At the ML-DFT (r2SCAN) level, the neutral V_Fe defect in Fe3Cu in No. 225 (Fe-rich growth conditions) shows an E_f of 1.26 eV.

At the ML-DFT (r2SCAN) level, the Pd5B2/Cd2SeTe(110) contact shows an interface energy of 0.65 J m⁻².

According to ML-r2SCAN with HSE06's shift, a-S47Se44P9 (remark: a learned potential made the glass; this method failed a lab check) has a predicted optical band gap (Tauc) of 1.88 eV.

According to ML-DFT (r2SCAN), LiMgSi3As5 in No. 33 has a shear modulus G of 30.1 GPa.

At the ML-r2SCAN+rVV10 level, non-crystalline Si–Ta–O–N (30.8 at.% Si, 2.7 at.% Ta, 63.2 at.% O and 3.3 at.% N) (remark: a learned potential made the glass) shows a mass density ρm of 2.70 g/cm3.

According to ML-hybrid DFT (HSE06), K2UO2Se2 in No. 12 has a predicted band gap of 2.22 eV.

According to ML-HSE06 + spin-orbit coupling, the interface of GaP with AlAs1−xPx (x = 0.375), coherently strained to (110)-oriented GaP (remark: this method failed a lab check) has a valence band step from AlAs0.625P0.375 to GaP of 0.06 eV.

At the ML-r2SCAN+rVV10 level, amorphous Hf74Y15Si11 oxynitride with 31% N (remark: a learned potential made the glass) shows a ΔEf of -3.02 eV/atom.

At the ML-DFT (r2SCAN) level, amorphous Co76In16B8 alloy (remark: a learned potential made the glass) shows a ΔEf of 0.16 eV/atom.

At the ML-r2SCAN+rVV10 level, Tl3PbZrTe4Cl in P1 shows an average LTC at room temperature excluding isotope scattering, from r2SCAN Boltzmann transport calculations of 0.38 W m⁻¹ K⁻¹.

According to ML-r2SCAN with HSE06's shift, amorphous Al51Ba31Si18 oxide (remark: a learned potential made the glass; this method failed a lab check) has a predicted optical band gap (Tauc) of 5.64 eV.

At the ML-r2SCAN+U level, Mg2O(PO4) in C2/c (remark: without LO-TO splitting) shows a highest optical phonon frequency at Γ of 1177 cm^-1.

According to ML-r2SCAN+rVV10, Ba5SSe4 in Immm (at 300 K) has an isotope-pure lattice thermal conductivity (LTC) of 5.8 W m⁻¹ K⁻¹.

At the ML model of a dielectric-dependent hybrid + spin-orbit coupling level, the interface of SrZrxSn1−xO3 (x = 0.25) with LaAlxSc1−xO3 (x = 0.5), coherently strained to (001)-oriented Sr0.5Pb0.5TiO3 (remark: this method failed a lab check) shows a valence band step from LaAl0.5Sc0.5O3 to SrZr0.25Sn0.75O3 of -0.64 eV.

At the ML-r2SCAN+rVV10 level, MgTi2CdB3 in R-3m shows a shear modulus G of 84 GPa.

At the ML-DFT (r2SCAN) level, CaCo2O4 in No. 11 shows a shear modulus G of 93 GPa.